ML estimates for known or invented materials (not first-principles results).

1. intermetallic Zr₃CoRu₂ in P4/mmm, no. 123, paired Co-on-Ru and Ru-on-Co antisites, charge: 0: ML-r2SCAN meta-GGA defect formation energy E_form of a closely spaced antisite pair 0.01 eV
2. copper mercury manganese oxide (Cu₈HgMn₇O₁₆) in P-1, no. 2, paired Hg-on-Cu and Cu-on-Hg antisites, charge: 0: ML-r2SCAN+U defect formation energy E_form of a closely spaced antisite pair 0.44 eV
3. lanthanum thorium sulfide (La₂ThS₅) in Pnma, no. 62, paired Th-on-S and S-on-Th antisites, charge: 0: ML-r2SCAN+rVV10 defect formation energy E_form of a closely spaced antisite pair 7.12 eV
4. ordered Cs₀.₅K₁.₅Se₂O₇ in C2, no. 5, paired K-on-O and O-on-K antisites, charge: 0: ML-r2SCAN meta-GGA defect formation energy E_form of a closely spaced antisite pair 2.62 eV
5. Au3Mn2 in P-3m1, Au and Mn on each other's sites, charge: 0: ML-r2SCAN meta-GGA defect formation energy E_form of a closely spaced antisite pair 0.34 eV
6. WGe₂O₅ in C2/c, no. 15, paired W-on-Ge and Ge-on-W antisites, charge: 0: ML-r2SCAN meta-GGA defect formation energy E_form of a closely spaced antisite pair 2.95 eV
7. La3ScSb5 in Pca21, Sb and Sc on each other's sites, charge: 0: ML-r2SCAN+rVV10 defect formation energy E_form of a closely spaced antisite pair 2.43 eV
8. ordered GeSe₀.₇₅S₀.₂₅ in P-1, no. 2, paired S-on-Se and Se-on-S antisites, charge: 0: ML-r2SCAN+rVV10 defect formation energy E_form of a closely spaced antisite pair -0.01 eV